At the ML-r²SCAN+rVV10 with HSE06 band edges level, 1L PdS2 on a Sn (101) electrode (remark: this method failed a lab check) shows an n-type barrier height of 0.5 eV.

According to ML-r²SCAN+rVV10 with HSE06 band edges, 1L MoSi2N4 on a Ni (111) electrode (remark: this method failed a lab check) has an n-type barrier height of 0.2 eV.

According to ML-r²SCAN+rVV10 with HSE06 band edges, 1L ZrNCl on a Re (0001) electrode (remark: this method failed a lab check) has an n-type barrier height of 0.1 eV.

At the ML-r²SCAN+rVV10 with HSE06 band edges level, 1L WSi2N4 on a HfN (100) electrode (remark: this method failed a lab check) shows an n-type barrier height of 0.0 eV.